Estimates from a network trained on simulations for known or invented materials (not simulated directly).

ML-r2SCAN+rVV10 run on monoclinic Ba2GeS2Se2 (P2_1/m) finished: linear pressure coefficient of E_g = -42 meV/GPa
ML-r2SCAN+rVV10 run on triclinic C18H18As8NiO2 (P-1) finished: linear pressure coefficient of E_g = -67 meV/GPa